Rough figures, taken from calculations and perturbed at random.

Within approximate r²SCAN with HSE06 band edges, the Ec − EF at the interface for a Ni3Si contact to Si(100), with interfacial W (remark: this method failed its lab check) comes to 1.0 eV.
In the case of the Si_Al–H_i pair in rhombohedral perovskite LAO, the binding energy Eb for neutral pair from neutral constituents (positive = bound) from approximate hybrid DFT (HSE06) is about 2.42 eV.
Result for monolayer ZrSe3 supported on Co(0001) (remark: the sheet didn't stay whole; this method failed a lab check: a barrier's change between two contacts, against spectra), approximate r²SCAN+rVV10 with HSE06 band edges level, Ec − EF at the interface: about -0.10 eV.
We consider C substituting for Ge in plane 2 (site 5, 3 Ge and 1 Si neighbors) at the a-Ti0.50(Si,Ge)0.50/Si0.5Ge0.5 interface, wide sample 9, for which the approximate HSE06 (Ansatz, unrelaxed) ΔSBH for electrons is about 0.1 eV.
Note on BiOCl on InSe: CBO (BiOCl − InSe) with approximate r²SCAN+rVV10 with HSE06 band edges is about -0.09 eV.
The (+2/+1) charge transition level below the CBM that approximate hybrid DFT (HSE06) assigns to the Se_Si–V_Si pair in c-silicon (remark: at or just beyond a band edge in HSE06) is 1.3 eV.
Based on approximate r²SCAN+rVV10 with HSE06 band edges, the Ec − EF at the interface for the LaInO3(010)–Rh(111) interface is estimated at about 2.1 eV.
For the work of separation of F-43m TaRuSb(110) on Fmmm Rb2P3(111), approximate r²SCAN+rVV10 yields 1.28 J/m^2.
According to approximate DFT (r2SCAN), the substitutional impurity energy on the gallium site in the bulk region of GaSb, referenced to the principal interface site for the InAs/GaSb(001) heterojunction with an interfacial Mg_Ga defect (incorporated dose: 1.33x10^14 at/cm2) equals 0.0 eV.
In the case of the Hf_La–N_O pair in hexagonal lanthana, the lowest energy found relative to the nearest-neighbour configuration for defects 3.68 Å apart in charge state 0 from approximate DFT (r2SCAN) is about 0.57 eV.
The CBO (CrN − Cs2O) that approximate r²SCAN+rVV10 with HSE06 band edges assigns to CrN(100) [Fm-3m]/Cs2O(10-14) [R-3m] is 0.74 eV.
